Values estimated by a neural network for known or invented materials (not calculations)

Calculations on germanium vacancy migration in ordered ZrGe$_{1.5}$Si$_{0.5}$ in Pmma, no. 51 (path: the easiest) with ML-r2SCAN on a learned potential's paths yield a migration barrier of 0.38 eV.

Calculations on a (121) slab of sodium thiocyanate in Pnma, no. 62 with ML-r2SCAN+rVV10 yield an ionization potential of 6.09 eV.

With ML-r2SCAN+rVV10, we obtain for amorphous Al-doped SnO$_{2}$ (14 cation % Al) (remark: a learned potential made the glass) a Young's modulus of 134 GPa.

With ML-r2SCAN meta-GGA, we obtain for Zr11Sc2Zn6Sn3Ru10 in P42/mmc an estimated band gap of 0.00 eV.